formula & symmetry & method & remark & result \\
\hline
amorphous Nb59As24Ca17 oxide & - & ML-r2SCAN+rVV10 & a learned potential made the glass & Young's modulus 63 GPa \\
CdNiIO6 & P-31c & ML-DFT-r2SCAN & without LO-TO splitting & highest zone-center phonon 724 cm⁻¹ \\
In0.875Ga0.125As/In0.25Al0.25Ga0.5Sb heterojunction, strained to GaSb (001) & - & ML-HSE06 with spin–orbit coupling & this method failed a lab check & hole barrier from the first layer into the second -0.53 eV \\
largely disordered BaW/a-Al2O3 stack, with 4.5 interfacial O atoms per nm² & - & ML-DFT-r2SCAN & a learned potential made the glass; this method failed a lab check & effective work function 2.94 eV \\
rhombohedral CaMgAg2O3 & R-3m & ML-DFT-r2SCAN & - & estimated band gap 1.52 eV \\
hexagonal ZnO(10-10) on chalcopyrite CuBS2(101) & - & ML-r2SCAN+rVV10 with HSE06 band edges & - & valence offset (film less substrate) -1.40 eV \\
monoclinic Cs2Y2CoCu3I8O2 & P2/m & ML-DFT-r2SCAN & - & static dielectric constant 9.3 \\
monoclinic SnTeS & P2_1/c & ML-r2SCAN+rVV10, without spin-orbit coupling, over all directions & - & electron effective mass 0.60 electron masses \\